Machine-learning estimates, not calculations

Si, vacancy-mediated tungsten diffusion on the silicon sublattice, +1 charge state
functional: ML-predicted r2SCAN
migration barrier: 1.93 eV

monoclinic HfO2 (space group P21/c), Be on Hf's site next to In on Hf's site
functional: estimated HSE06
pair binding energy (isolated defects minus complex) for (Be_Hf-In_Hf)^2+ from Be_Hf^+ + In_Hf^+: 1.09 eV

ZrSiO4 (space group I41/amd), B on Zr's site next to a vacancy of Si
functional: ML-estimated HSE06
remark: shallow levels aren't counted
E(+/0) - E_VBM: 0.77 eV

wurtzite BeO (space group P63mc), vacancy-mediated titanium diffusion on the beryllium sublattice, neutral
functional: ML-HSE06
migration barrier: 2.39 eV

bixbyite Sc2O3 (space group Ia-3), Se_i migration, -2 charge state
functional: surrogate r2SCAN
migration barrier: 1.85 eV

GaN, V_N-Mn_i associate
functional: surrogate HSE06
pair binding energy (isolated defects minus complex) for (V_N-Mn_i)^3+ from V_N^+ + Mn_i^2+: -0.04 eV

rutile (TiO2), Cu_Ti-Cl_i associate
functional: ML-predicted HSE06
pair binding energy (isolated defects minus complex) for (Cu_Ti-Cl_i)^- from Cu_Ti^2- + Cl_i^+: 0.75 eV

4H-SiC (space group P63mc), Na on C's site next to P on Si's site
functional: ML-estimated HSE06
remark: shallow levels aren't counted
acceptor ionization energy (0/-): 1.68 eV

alpha-quartz SiO2 (space group P3221), substitutional nitrogen impurity at the oxygen site next to the vanadium interstitial
functional: ML-estimated HSE06
remark: shallow levels aren't counted
E(+/0) - E_VBM: 4.68 eV

cubic diamond (C), Li_C-C_i associate
functional: surrogate HSE06
remark: shallow levels aren't counted
E_CBM - E(0/-): 2.29 eV

fluorite CaF2, F_Ca-N_F associate
functional: ML-estimated HSE06
remark: shallow levels aren't counted
E(2-/3-) - E_VBM: 5.94 eV

Ge, Be_i-Co_i associate
functional: ML-HSE06
pair binding energy (isolated defects minus complex) for Fermi level at the valence band maximum: -0.21 eV

GaP, As_Ga-H_i associate
functional: surrogate HSE06
pair binding energy (isolated defects minus complex) for (As_Ga-H_i)^+ from As_Ga^0 + H_i^+: 1.42 eV

rutile GeO2 (space group P42/mnm), Zn on Ge's site next to a vacancy of O
functional: surrogate HSE06
pair binding energy (isolated defects minus complex) for neutral pair from neutral constituents: 5.57 eV

hexagonal La2O3, P_La-O_i associate
functional: ML-HSE06
pair binding energy (isolated defects minus complex) for (P_La-O_i)^5- from P_La^3- + O_i^2-: -0.3 eV

SnO2 (space group P42/mnm), Cr migration by the interstitial mechanism, rutile, charge +4
functional: ML-predicted r2SCAN
migration barrier: 1.44 eV

monoclinic InGaZnO4 (space group P2/m), As_O-Zn_In associate, modeled as an ordered alloy
functional: surrogate HSE06
remark: shallow levels aren't counted
E(-/2-) - E_VBM: 2.81 eV

ZnSe, Ti_i migration, neutral
functional: estimated HSE06
migration barrier: 1.19 eV

tetragonal SrTiO3, Al_Ti-N_i associate
functional: ML-HSE06
remark: shallow levels aren't counted
E(3+/2+) - E_VBM: 0.46 eV

rhombohedral LaAlO3 (space group R-3c), interstitial Be next to interstitial O
functional: ML-predicted HSE06
pair binding energy (isolated defects minus complex) for (Be_i-O_i)^2- from Be_i^0 + O_i^2-: 0.61 eV

h-BN (space group P63/mmc), Li_B-V_B associate
functional: ML-predicted HSE06
pair binding energy (isolated defects minus complex) for (Li_B-V_B)^- from Li_B^0 + V_B^-: 3.43 eV

CdTe, Bi_i migration, +1 charge state
functional: ML-r2SCAN
migration barrier: 0.78 eV

theta-Al2O3, As_O-Cu_i associate
functional: ML-estimated HSE06
pair binding energy (isolated defects minus complex) for Fermi level at the conduction band minimum: 0.66 eV

β-Ga2O3 (space group C2/m), He_i migration, neutral
functional: ML-r2SCAN
migration barrier: 0.56 eV

InP, Zn_In-F_i associate
functional: surrogate HSE06
remark: shallow levels aren't counted
E(0/2-) - E_VBM: 0.83 eV

beta-Si3N4 (space group P63/m), Re_Si-Cr_i associate
functional: estimated HSE06
pair binding energy (isolated defects minus complex) for (Re_Si-Cr_i)^0 from Re_Si^0 + Cr_i^0: 1.73 eV

In2O3 (space group Ia-3), Cr migration by the interstitial mechanism, bixbyite, charge +1
functional: estimated r2SCAN
migration barrier: 0.75 eV

AlN, vacancy-mediated molybdenum diffusion on the aluminum sublattice, -2 charge state
functional: surrogate r2SCAN
migration barrier: 3.01 eV

zinc-blende Si0.5Ge0.5 (space group F-43m), B_Si-Be_i associate, modeled as an ordered alloy
functional: ML-predicted HSE06
pair binding energy (isolated defects minus complex) for (B_Si-Be_i)^+ from B_Si^- + Be_i^2+: 0.97 eV

AlAs, C_i migration, -1 charge state
functional: surrogate r2SCAN
migration barrier: 0.99 eV

Ta (space group Im-3m), F migration by the vacancy mechanism, bcc, on Ta's site, paired with a vacancy of Ta
functional: ML-r2SCAN
migration barrier: 1.11 eV

rock-salt ZrN (space group Fm-3m), vacancy-mediated zinc diffusion on the zirconium sublattice
functional: ML-predicted r2SCAN
migration barrier: 3.44 eV